compound, space group, case, functional, result
orthorhombic In5RuSc6, "Cmmm, orthorhombic", (110) surface plane, an ML model of the study of adsorption in HSE06 (starting from r2SCAN's structures), adsorption energy E_ads of CH3 calculated with the HSE06 hybrid functional 0.0 eV
hexagonal Co2FeGe7La, "P63/mmc, hexagonal", (10-15) surface plane, "ML-BEEF-vdW, on RPBE's structures", BEEF-vdW oxygen adsorption energy E_ads -0.5 eV
ScIn, Cmcm, (010) surface, ML-RPBE, RPBE ΔE_ads(*N) -1.1 eV
monoclinic AlCa3In3, "C2/m, monoclinic", (131) surface plane, ML-RPBE, RPBE ΔE_ads(*N) -0.7 eV